Estimates from a network trained on simulations

According to ML-G0W0 with spin-orbit coupling, K3GdNb2O8 (space group P-3m1, #164) has a predicted bandgap energy of 6.9 eV.
According to ML-HSE, Rb2Sc2USe6 (space group C2/m, #12) has a predicted bandgap energy of 2.4 eV.
According to ML-HSE, BaP2N4 (space group P6322, #182) has a predicted bandgap energy of 4.3 eV.
According to ML-HSE, KRbZnO2 (space group C2/c) has a predicted bandgap energy of 3.3 eV.
At the ML-HSE level, SrUFeSiGe3O13 (space group R3) shows a predicted bandgap energy of 3.1 eV.
According to ML-HSE, Nb3Fe2Co2S3N2 (space group P3m1) has a predicted bandgap energy of 0.0 eV.
According to ML-HSE, GdWO4I (space group C2/m, #12) has a predicted bandgap energy of 2.5 eV.
At the ML-HSE level, Ca2OsO6 (space group P42/mnm, #136) shows a predicted bandgap energy of 2.0 eV.
At the ML-HSE level, Ac2Pr3Zn5Ge5O5 (space group P4/nmm, #129) (remark: 4f levels left out) shows a predicted bandgap energy of 0.0 eV.
At the ML-HSE level, MgGa2Te4 (space group I-42m, #121) shows a predicted bandgap energy of 1.3 eV.
At the ML-HSE level, MnZr5Te8 (space group P21) shows a predicted bandgap energy of 0.0 eV.
At the ML-HSE level, BaCaS2 (space group P4/nmm, #129) shows a predicted bandgap energy of 3.0 eV.